# Learned estimates of DFT results (not calculations)

| Formula | Symmetry | System | Theory | Remark | Result |
|---|---|---|---|---|---|
| CaTi2V2Ga5Ag | P3m1 | - | ML-r2SCAN meta-GGA | - | shear modulus 57 GPa |
| monoclinic InGa2Sb3 | Cc | - | ML-r2SCANh | - | electronic permittivity 14 |
| monolayer MoS2 channel with an amorphous GaO1.29N0.14 dielectric | - | - | ML-r2SCAN with hybrid band edges | a learned potential made the glass; this method failed a lab check | electron barrier 0.2 eV |
| Sc6S5 | C2/m | (10-1) surface | ML-r2SCAN+rVV10 | - | work function 2.9 eV |